Crystal	Symmetry	Method	Result
monoclinic LaAcO$_{2}$(O$_{2}$)	Cm	ML-r²SCAN	elastic modulus (E) 122 GPa
La3Ag2Ga	P-3m1	ML-r²SCAN	interband imaginary permittivity ε″ at 1.5 eV 23.0